These calculated values have been blurred a little, so none is exact

At the approximate HSE06 level, a complex of nitrogen replacing oxygen and a vacant oxygen site in hexagonal La<sub>2</sub>O<sub>3</sub> (P-3m1) (remark: N_O–v_O(+6) has rearranged away from the named sites; N_O–v_O(+6) may not be converged; a level of N_O–v_O may be missing) shows a (6+/4+) charge transition level above the VBM of 1.8 eV. According to approximate HSE06, a complex of aluminum replacing gallium and manganese replacing gallium in wurtzite GaN (P6<sub>3</sub>mc) has a (+/0) charge transition level above the VBM of 0.86 eV. At the approximate HSE06 level, a complex of a silicon-on-carbon antisite and interstitial hydrogen in 4H-SiC shows a (+/-) charge transition level above the VBM of 1.52 eV. At the approximate HSE06 level, a complex of carbon replacing oxygen and titanium replacing hafnium in ordered Hf<sub>0.5</sub>Zr<sub>0.5</sub>O<sub>2</sub> (Pc) (alloy in an ordered configuration) (remark: the host may rearrange around C_O–Ti_Hf(+4)) shows a (4+/2+) charge transition level above the VBM of 1.89 eV. According to approximate HSE06, a complex of nitrogen replacing oxygen and tantalum replacing hafnium in m-HfO<sub>2</sub> has a (-/2-) charge transition level above the VBM of 5.99 eV. At the approximate HSE06 level, a complex of calcium replacing aluminum and yttrium replacing aluminum in corundum (Al<sub>2</sub>O<sub>3</sub>) shows a (2+/+) charge transition level above the VBM of 0.19 eV. At the approximate HSE06 level, a complex of phosphorus replacing silicon and a vacant silicon site in beta-Si<sub>3</sub>N<sub>4</sub> (remark: the host may rearrange around P_Si–v_Si(-1); the host may rearrange around P_Si–v_Si(-2); P_Si–v_Si can rearrange into a lower defect) shows a (-/2-) charge transition level above the VBM of 2.34 eV. At the approximate HSE06 level, a complex of an arsenic-on-gallium antisite and tin replacing gallium in ZB GaAs shows a (3+/2+) charge transition level above the VBM of 0.06 eV. At the approximate HSE06 level, Ge on Al's site next to Sc on Al's site in wurtzite AlN (P63mc) shows a (+/-) charge transition level above the VBM of 4.63 eV. At the approximate HSE06 level, lithium replacing gallium in beta-Ga<sub>2</sub>O<sub>3</sub> shows a (-/2-) charge transition level above the VBM of 1.16 eV. According to approximate HSE06, a complex of hafnium replacing indium and nitrogen replacing oxygen in c-In<sub>2</sub>O<sub>3</sub> has a (2+/+) charge transition level above the VBM of 1.51 eV. According to approximate HSE06, Re on Mo's site next to a vacancy of S in 2H-MoS2 (P63/mmc) has a (+/0) charge transition level above the VBM of 0.68 eV.